None of the values below was calculated or measured; each is a machine-learned estimate of what the named method would yield. Some random noise has been added.

Method: ML-hybrid DFT (HSE06); property: neutral binding energy (referenced to the two isolated neutral defects, positive if pairing is favoured); structure: the nearest-neighbour configuration of chlorine at a site normally held by Se and an added boron atom on top of the layer in 1L WSe2; value: 2.5 eV.
Note that the ML-hybrid DFT (HSE06) pair binding energy (neutral defects, > 0 is attractive) for Bi on As's site next to Si on As's site in zinc-blende GaAs (F-43m) is about -0.1 eV.
The binding energy (energy released on pairing) for neutral defects for Ca on Zr's site next to interstitial Zn in monoclinic ZrO2 (P21/c), according to ML-hybrid DFT (HSE06), is 5.8 eV.
The table lists the ML-hybrid DFT (HSE06) E_bind (neutral defects, energy cost of separating the pair) for Cr on Ga's site next to Ge on Ga's site in β-Ga2O3 (C2/m) as -0.2 eV.
Based on ML-hybrid DFT (HSE06), the binding energy Eb (energy cost of separating the pair) for neutral defects for the Mo-W pair (Mo_i–W_Sr) in antiferrodistortive strontium titanium trioxide is estimated at 4.5 eV.
For a system consisting of the nearest-neighbour pair of one sodium atom adsorbed on the sheet and one bismuth atom in place of a host Te atom in 1L MoTe2, the ML-hybrid DFT (HSE06) defect binding energy (pair and separate parts all uncharged, positive means bound) is 1.6 eV.
For Ag at an interstitial site complexed with Ba replacing Zn in cubic ZnS, the ML-hybrid DFT (HSE06) binding energy (positive if they attract) (between neutral defects) is 0.9 eV.
For the tungsten adatom taken up by a vacancy on the Se sublattice in 1L MoSe2 (remark: all defects neutral), we find the ML-hybrid DFT (HSE06) pair binding energy to be 1.9 eV.
The ML-hybrid DFT (HSE06) binding energy for neutral pair from neutral constituents (energy cost of separating the pair) for Ag on Ti's site next to Pt on Ti's site in rutile TiO2 (P42/mnm) is 0.8 eV.
For Co replacing Ge neighboring S replacing O in rutile GeO2 (P42/mnm, tetragonal), the ML-hybrid DFT (HSE06) binding energy (neutral defects, energy cost of separating the pair) is about 1.39 eV.
Based on ML-hybrid DFT (HSE06), the binding energy (positive if they attract) (between neutral defects) for the magnesium-cobalt pair (Mg(Sc)–Co(i)) in cubic scandium sesquioxide is estimated at 5.1 eV.
As for a H dopant on an O site next to an interstitial Li atom in rhombohedral AlLaO₃ (R3̄c, #167), the binding energy (positive if they attract) (between neutral defects) with ML-hybrid DFT (HSE06) comes out at about 2.2 eV.
Our ML-hybrid DFT (HSE06) estimate of the association energy for neutral pair from neutral constituents (positive if bound) for a Fe interstitial defect next to Se replacing O in beta-gallium oxide (C2/m) is about -0.6 eV.
Applied to the 1NN complex of one beryllium atom in place of a host Mo atom with a single sulfur adatom in 1L MoS2, ML-hybrid DFT (HSE06) gives the complex binding energy (sum of the two neutral formation energies minus that of the neutral pair) as about 1.1 eV.
Result for Re on W's site next to interstitial Cu in 2H-WS2 (P63/mmc), ML-hybrid DFT (HSE06) level, complex binding energy for neutral pair from neutral constituents (energy cost of separating the pair): 0.7 eV.
In the ML-hybrid DFT (HSE06) description of the Cl–Ta complex (Cl<sub>Te</sub>–Ta<sub>Cd</sub>) in cubic CdTe, the E<sub>bind</sub> (positive if bound) for neutral pair from neutral constituents is 0.2 eV.
